Estimated by a model fitted to DFT

At the estimated HSE06 hybrid DFT level, In on O's site next to Nb on Zn's site in InGaZnO4 [P2/m] (an ordered alloy) (remark: shallow levels aren't counted) shows a trap level Et − Ev (6+/2+) of 1.08 eV.

At the surrogate HSE06 hybrid DFT level, a pair made of Sc-site Al and a vacant O site in cubic Sc2O3 (remark: shallow levels aren't counted) shows a trap level Et − Ev (−/2−) of 5.53 eV.

According to surrogate HSE06 hybrid DFT, C on Si's site next to Pd on Si's site in diamond cubic Si [Fd-3m] has a binding energy of the complex (> 0 is attractive) for C_Si^0 + Pd_Si^0 → (C_Si–Pd_Si)^0 of 0.62 eV.

According to ML-HSE06 hybrid DFT, a pair made of Ga-site Ge and Ga-site Mg in GaAs has a binding energy of the complex (> 0 is attractive) for EF at the VBM of 0.29 eV.

According to estimated r2SCAN meta-GGA, migration of the W_Ga–Va_Ga pair in GaN (-2 charge state) has a migration barrier of 2.94 eV.

At the surrogate HSE06 hybrid DFT level, a pair made of Hf-site As and interstitial Be in zircon-type HfSiO4 (remark: shallow levels aren't counted) shows a trap depth Ec − Et (−/3−) of 1.19 eV.

According to ML-predicted r2SCAN meta-GGA, C_i diffusion in Si3N4 [P6_3/m, #176] (β-phase, +2 charge state) has a migration barrier of 1 eV.

According to estimated HSE06 hybrid DFT, a pair made of Ga-site Si and interstitial Mn in beta-Ga2O3 has a binding energy of the complex (> 0 is attractive) for Si_Ga^+ + Mn_i^0 → (Si_Ga–Mn_i)^+ of -0.02 eV.

At the ML-HSE06 hybrid DFT level, a pair made of B-site Be and B-site Li in h-BN shows a binding energy of the complex (> 0 is attractive) for EF at the VBM of 1.78 eV.

At the ML-HSE06 hybrid DFT level, a pair made of Ge-site C and O-site Se in rutile GeO2 [P4_2/mnm, #136] (remark: shallow levels aren't counted) shows a trap level Et − Ev (+/0) of 1.15 eV.

At the surrogate HSE06 hybrid DFT level, a pair made of Mo-site La and Mo-site Mg in 2H-MoS2 [P6_3/mmc, #194] shows a binding energy of the complex (> 0 is attractive) for La_Mo^- + Mg_Mo^- → (La_Mo–Mg_Mo)^2- of 0.72 eV.

According to surrogate HSE06 hybrid DFT, a vacancy of O next to interstitial In in bixbyite In2O3 [Ia-3] has a binding energy of the complex (> 0 is attractive) for neutral defects of 1.27 eV.

At the ML-estimated HSE06 hybrid DFT level, a pair made of a vacant Ga site and interstitial K in GaP shows a binding energy of the complex (> 0 is attractive) for neutral defects of 2.72 eV.

According to ML-predicted HSE06 hybrid DFT, Zr_i diffusion in La2O3 [P-3m1, #164] (hexagonal, neutral) has a migration barrier of 1.35 eV.

According to ML-estimated HSE06 hybrid DFT, Fe on Al's site next to Li on Al's site in wurtzite AlN [P63mc] has a binding energy of the complex (> 0 is attractive) for neutral defects of 0.4 eV.

According to estimated r2SCAN meta-GGA, migration of the Sr_Co–Va_Co pair in Co [P6_3/mmc, #194] (hcp) has a migration barrier of 1.45 eV.

According to ML-r2SCAN meta-GGA, migration of the Co_C–Va_C pair in SiC [P6_3mc, #186] (4H, +2 charge state) has a migration barrier of 5.01 eV.

According to ML-predicted HSE06 hybrid DFT, a pair made of interstitial Cu and interstitial K in α-quartz SiO2 [P3_221, #154] (remark: shallow levels aren't counted) has a trap level Et − Ev (3+/2+) of 0.94 eV.

At the ML-predicted HSE06 hybrid DFT level, a pair made of Y-site B and Y-site Ti in cubic Y2O3 (remark: shallow levels aren't counted) shows a trap level Et − Ev (2−/3−) of 5.53 eV.

At the ML-predicted HSE06 hybrid DFT level, a pair made of Sn-site Mn and Sn-site Nb in tetragonal SnO shows a binding energy of the complex (> 0 is attractive) for neutral defects of 0.45 eV.

According to estimated HSE06 hybrid DFT, a pair made of O-site S and Hf-site Sr in ferroelectric orthorhombic HfO2 has a binding energy of the complex (> 0 is attractive) for S_O^0 + Sr_Hf^2- → (S_O–Sr_Hf)^2- of 0.33 eV.

According to ML-estimated r2SCAN meta-GGA, He migration by the interstitial mechanism in Pt [Fm-3m] (fcc) has a migration barrier of 0.46 eV.

At the estimated HSE06 hybrid DFT level, N on Si's site next to Si on N's site in Si2N2O [Cmc21] shows a binding energy of the complex (> 0 is attractive) for N_Si^2- + Si_N^- → (N_Si–Si_N)^3- of 2.25 eV.

According to ML-predicted HSE06 hybrid DFT, Zr_i diffusion in ZnS [F-43m, #216] (zinc-blende, neutral) has a migration barrier of 1.18 eV.

At the surrogate HSE06 hybrid DFT level, a pair made of Al-site Zn and interstitial Cr in α-Al2O3 [R-3c, #167] shows a binding energy of the complex (> 0 is attractive) for Zn_Al^- + Cr_i^+ → (Zn_Al–Cr_i)^0 of 0.78 eV.

At the estimated HSE06 hybrid DFT level, Br_i diffusion in LaAlO3 [R-3c, #167] (rhombohedral, +1 charge state) shows a migration barrier of 1.59 eV.

According to estimated HSE06 hybrid DFT, a pair made of Si-site Mg and interstitial Fe in zinc blende SiGe (ordered alloy) has a binding energy of the complex (> 0 is attractive) for neutral defects of 1.28 eV.

According to ML-HSE06 hybrid DFT, a pair made of Zr-site Zn and interstitial Be in m-ZrO2 (remark: shallow levels aren't counted) has a trap depth Ec − Et (0/2−) of 0.4 eV.

According to ML-predicted HSE06 hybrid DFT, Lu on Zr's site next to a vacancy of Zr in HfZrO4 [Pc] (an ordered alloy) has a binding energy of the complex (> 0 is attractive) for Fermi level at the host's own trapped hole's level of 1.1 eV.

At the ML-predicted HSE06 hybrid DFT level, a pair made of Be-site Na and Be-site Si in wurtzite BeO shows a binding energy of the complex (> 0 is attractive) for Na_Be^- + Si_Be^2- → (Na_Be–Si_Be)^3- of -0.43 eV.

At the ML-estimated HSE06 hybrid DFT level, a pair made of F-site N and a vacant F site in CaF2 [Fm-3m, #225] (remark: shallow levels aren't counted) shows a trap level Et − Ev (−/2−) of 9.25 eV.

According to surrogate HSE06 hybrid DFT, Nb_i diffusion in GaSb (+3 charge state) has a migration barrier of 1.49 eV.